These calculated values have been blurred a little, so none is exact.

Q: What is the approximate DFT-r2SCAN upper limit of the migration energy for three-dimensional diffusion for N interstitial migration in tetragonal InGaAs₂ (P4̄m2, ordered zinc-blende, q=0, unpaired electrons: 1) (remark: In r2SCAN, at the highest saddle, a mostly filled level lies 0.45 eV above the host's conduction edge, so with that method's gap the defect may not hold this charge there)? A: 1.73 eV.
The approximate DFT-r2SCAN prediction for the upper limit of the migration energy for three-dimensional diffusion of Al interstitial migration in orthorhombic Si₂N₂O (Cmc2₁, orthorhombic, q=+3) is 3.88 eV.
For the upper limit on E_mig for (2 0 1̄) in-plane diffusion of Au interstitial migration in monoclinic Ga₂O₃ (C2/m, β-phase, q=+1), approximate DFT-r2SCAN yields 2.08 eV.
Evaluating the upper limit on E_mig for (2 0 1̄) in-plane diffusion for N interstitial migration in monoclinic Al₂O₃ (C2/m, θ-phase, q=-1) with approximate DFT-r2SCAN gives about 2.89 eV.
Question: For Mn interstitial migration in orthorhombic Si₂N₂O (Cmc2₁, orthorhombic, q=0, unpaired electrons: 3) (remark: In HSE06 the form with 5 unpaired electrons is 0.12 eV lower, and its own barrier is 0.47 eV), what is the upper limit of the migration energy for three-dimensional diffusion in approximate DFT-r2SCAN? Answer: about 3.00 eV.
Based on approximate DFT-r2SCAN, the upper limit on E_mig for (0 0 1) in-plane diffusion for Fe interstitial migration in monoclinic InGaZnO₄ (P2/m, ordered crystalline, q=+3, unpaired electrons: 5) is estimated at about 1.8 eV.
Method: approximate DFT-r2SCAN; property: upper limit of the migration energy for three-dimensional diffusion; structure: Ti migration by the interstitial mechanism in HfSiO4 (I41/amd, zircon-type, charge +2, unpaired electrons: 2); value: about 2.46 eV.
What does approximate DFT-r2SCAN give for the upper limit of the migration energy for three-dimensional diffusion of Mo interstitial migration in trigonal La₂O₃ (P3̄m1, hexagonal, q=+2) (remark: The lowest form's or the saddle's largest moves, in the smaller cell and then in HSE06, add up to over 0.8 Å, so HSE06's value is less sure; If the spin changes on the way, to 2 unpaired electrons, the barrier in r2SCAN could be as low as 2.43 eV; If the spin changes on the way, to 2 unpaired electrons, the barrier in HSE06 could be as low as 2.43 eV)? about 3.49 eV.
For reference, the approximate DFT-r2SCAN upper limit of the migration energy for three-dimensional diffusion for Ag migration by the interstitial mechanism in TiO2 (P42/mnm, rutile, charge +1) is 1.4 eV.
For migration of the Pt_Ti–V_Ti pair in hexagonal Ti (P6₃/mmc, hcp), the upper limit of the migration energy for three-dimensional diffusion at the approximate DFT-r2SCAN level of theory is 1.29 eV.
Property: upper limit of the migration energy for three-dimensional diffusion; system: migration of the In_Ti–V_Ti pair in hexagonal Ti (P6₃/mmc, hcp); approximate DFT-r2SCAN value: 0.82 eV.
The upper limit of the migration energy for three-dimensional diffusion that approximate DFT-r2SCAN assigns to migration of the Sr_Hf–V_Hf pair in monoclinic HfO₂ (P2₁/c, monoclinic, q=-6) (remark: The guest and the vacancy have formal charges of one sign, so they may repel, and be kept together only by the definition) is 4.48 eV.
Density functional theory with approximate DFT-r2SCAN puts the upper limit of the migration energy for three-dimensional diffusion for Ru interstitial migration in tetragonal ZrSiO₄ (I4₁/amd, zircon-type, q=+2) (remark: At the highest saddle the closed shell isn't the lowest electronic state; If the spin changes on the way, to 2 unpaired electrons, the barrier in r2SCAN could be as low as 1.82 eV; If the spin changes on the way, to 2 unpaired electrons, the barrier in HSE06 could be as low as 1.93 eV) at about 4.1 eV.
In the case of B interstitial migration in GaN (q=+1), the upper limit of the migration energy for three-dimensional diffusion from approximate DFT-r2SCAN is about 2.0 eV.
According to approximate DFT-r2SCAN, the upper limit of the migration energy for three-dimensional diffusion for Zn interstitial migration in tetragonal HfSiO₄ (I4₁/amd, zircon-type, q=+2) equals about 2.3 eV.
The entry for Zr migration by the interstitial mechanism in GaN (P63mc, wurtzite, charge +2) records the approximate DFT-r2SCAN upper limit of the migration energy for three-dimensional diffusion as about 1.88 eV.
Modelling Ge interstitial migration in tetragonal ZrSiO₄ (I4₁/amd, zircon-type, q=+4) (remark: r2SCAN's barrier changed by +0.51 eV from the smaller supercell to the larger, so it may not be converged in the cell's size) with approximate DFT-r2SCAN, one finds that the upper limit of the migration energy for three-dimensional diffusion is 2.3 eV.
